| formula | symmetry | functional | result |
|---|---|---|---|
| Mg1 Si2 Y2 | P4/mbm, no. 127 | ML-r2SCAN | interband ε2 (2 eV) 19 |
| indium fluoride | Pnma, no. 62 | ML-r2SCAN | r2SCAN gap without the coupling 4.7 eV |